Q: What does ML-DFT-r2SCAN give for Al₁₆Si₂As₆O₃₇ (C2/m)?
A: The hole effective mass is 6.3 m_e.

Task: estimate the ML-r2SCAN+rVV10 result for CsRb₇Br₈ (Pnma).
Answer: hole effective mass 4.9 m_e

Q: What does ML-r2SCAN+rVV10 give for C₁₃H₉IN₂O₂ (P2₁)?
A: The hole effective mass is 6.8 m_e.

Q: What does ML-DFT-r2SCAN give for Al24GeSi5O48 (P2/m)?
A: The hole effective mass is 8.6 m_e.

Q: What does ML-r2SCAN+rVV10 give for GdI₂Br (C2/m)?
A: The hole effective mass is 1.29 m_e.

Task: estimate the ML-DFT-r2SCAN result for TlCuBr₂F (I4/mcm).
Answer: hole effective mass 0.80 m_e

Q: What does ML-r2SCAN+rVV10 give for Pb₄WN₄Cl₂ (P2₁/m)?
A: The hole effective mass is 1.17 m_e.

Q: What does ML-r2SCAN+rVV10 give for C₁₃H₁₇NO₄S (P2₁)?
A: The hole effective mass is 11.3 m_e.

Q: What does ML-DFT-r2SCAN give for CaSb2O4 (Pbcm)?
A: The hole effective mass is 1.86 m_e.

Q: What does ML-DFT-r2SCAN give for GaRhGeO₄ (Imma)?
A: The hole effective mass is 1.86 m_e.

Task: estimate the ML-r2SCAN+rVV10 result for Cs₂NaTaTe₄ (Fddd).
Answer: hole effective mass 1.31 m_e

Task: estimate the ML-DFT-r2SCAN result for Li₇SbO₆ (R3).
Answer: hole effective mass 4.3 m_e

Task: estimate the ML-r2SCAN+U result for CaHfZrPt₂O₈ (P31m).
Answer: hole effective mass 3.7 m_e

Q: What does ML-r2SCAN+U give for K₂ZnO₃ (C2/c)?
A: The hole effective mass is 6.5 m_e.

Q: What does ML-DFT-r2SCAN give for Sr₈Cd₂IrO₁₃ (P3̄m1)?
A: The hole effective mass is 5.9 m_e.

Task: estimate the ML-HSE06 with spin-orbit coupling where it matters, averaged at 300 K, over all directions result for NaCuIn₂Te₄ (I4̄).
Answer: average hole effective mass (HSE06) 0.62 m_e

Q: What does ML-r2SCAN+U give for Mn₃CrO₈ (R3̄m)?
A: The hole effective mass is 3.8 m_e.

Task: estimate the ML-DFT-r2SCAN result for KHgTaO₄ (P2₁).
Answer: hole effective mass 3.04 m_e

Q: What does ML-r2SCAN+rVV10 give for SrBi₂O₄ (C2/m)?
A: The hole effective mass is 2.47 m_e.

Task: estimate the ML-r2SCAN+rVV10 result for RbBiCu₂Cl₆ (R3̄).
Answer: hole effective mass 20.1 m_e

Q: What does ML-r2SCAN+U give for BaCo4GeF16 (P21)?
A: The hole effective mass is 38 m_e.

Task: estimate the ML-DFT-r2SCAN result for Ba₄Tb₃Ta₃In₄O₂₂ (Pm).
Answer: hole effective mass 3.15 m_e

Q: What does ML-DFT-r2SCAN give for ScAgSe₂ (P2₁2₁2₁)?
A: The hole effective mass is 0.56 m_e.

Q: What does ML-DFT-r2SCAN give for La₃O₂F₅ (Pnma)?
A: The hole effective mass is 3.7 m_e.